Learned estimates of DFT results for real and hypothetical materials (not simulated directly)

When SnPd2Te2 (P63/mmc) is calculated with ML-r2SCAN+rVV10, the reflectance at 633 nm is 61.2 %.

We ran ML-r2SCAN on Y<sub>3</sub>Cu (P-3) and found that its reflectance at 633 nm is 56.3 %.

When ZnCuAgSi<sub>2</sub> (I-4m2) is calculated with ML-r2SCAN, the reflectance at 633 nm is 49.5 %.

We ran ML-r2SCAN on Ag<sub>14</sub>AuSn (Amm2) and found that its reflectance at 633 nm is 86.3 %.

When LaGaCu (C2/m) is calculated with ML-r2SCAN, the reflectance at 633 nm is 54.0 %.

We ran ML-r2SCAN+rVV10 on Sn<sub>4</sub>CrBa<sub>2</sub>S (Imma) and found that its reflectance at 633 nm is 44.8 %.

We ran ML-r2SCAN on CaAu<sub>10</sub>Ga<sub>2</sub> (Fmmm) and found that its reflectance at 633 nm is 75.2 %.

We ran ML-r2SCAN on Zn4Ga18Ni15Os2Pt (P63/mmc) and found that its reflectance at 633 nm is 55.4 %.

When FeW<sub>3</sub>Cr<sub>2</sub> (P4/mmm) is calculated with ML-r2SCAN, the reflectance at 633 nm is 59.3 %.

We ran ML-r2SCAN on Mg<sub>8</sub>PdAl<sub>2</sub> (Immm) and found that its reflectance at 633 nm is 75.9 %.

We ran ML-r2SCAN on Pd<sub>2</sub>BiTe (Pbcm) and found that its reflectance at 633 nm is 69.3 %.

When CoPtBi (F-43m) is calculated with ML-r2SCAN, the reflectance at 633 nm is 58.1 %.

We ran ML-r2SCAN on Zr<sub>5</sub>FeRe<sub>3</sub>Ir<sub>2</sub> (P1) and found that its reflectance at 633 nm is 56.8 %.

We ran ML-r2SCAN on Ni<sub>12</sub>Ag<sub>3</sub>H<sub>4</sub>Pd (Pm-3m) and found that its reflectance at 633 nm is 59.8 %.

When BaFe<sub>2</sub>Ni<sub>3</sub>GePt<sub>2</sub> (Pmmn) is calculated with ML-r2SCAN, the reflectance at 633 nm is 58.2 %.

We ran ML-r2SCAN on Pd4Ag3Zn2 (C2/c) and found that its reflectance at 633 nm is 61.6 %.

When AlZn18Ga3Ge4Au6 (P4/mmm) is calculated with ML-r2SCAN, the reflectance at 633 nm is 71.6 %.

When Ba3MgNi2 (Cmmm) is calculated with ML-r2SCAN, the reflectance at 633 nm is 51.4 %.

We ran ML-r2SCAN on Y<sub>6</sub>CuO<sub>4</sub> (Cmcm) and found that its reflectance at 633 nm is 59.7 %.

When Ta<sub>5</sub>Nb<sub>2</sub>W<sub>5</sub> (C2/m) is calculated with ML-r2SCAN, the reflectance at 633 nm is 54.7 %.

We ran ML-r2SCAN on C<sub>2</sub>ZrNbS (P4/mmm) and found that its reflectance at 633 nm is 43.2 %.

When Hf<sub>2</sub>ZrN (Immm) is calculated with ML-r2SCAN, the reflectance at 633 nm is 52.8 %.

We ran ML-r2SCAN on Sc<sub>4</sub>Ga<sub>2</sub>Sb<sub>3</sub> (Pmn2<sub>1</sub>) and found that its reflectance at 633 nm is 48.1 %.

When Sc<sub>2</sub>BeHfP<sub>4</sub> (P2/m) is calculated with ML-r2SCAN, the reflectance at 633 nm is 43.1 %.